Surrogate-model predictions

rhombohedral As(0001) deposited on hexagonal Zr5Al3C(10-10) | ML-r²SCAN+rVV10 | separation work 2 J m⁻²
rhombohedral Sb(0001) deposited on cubic Pd3Sn(111) | ML-r²SCAN+rVV10 | separation work 1.29 J m⁻²
hexagonal TaB2(10-11) deposited on tetragonal Hf2Si(101) | ML-r²SCAN+rVV10 | separation work 3.11 J m⁻²
hexagonal WC(10-10) deposited on corundum-type Cr2O3(0001) | ML-r²SCAN+rVV10 (remark: this method failed a lab check: work of separation) | separation work 1.01 J m⁻²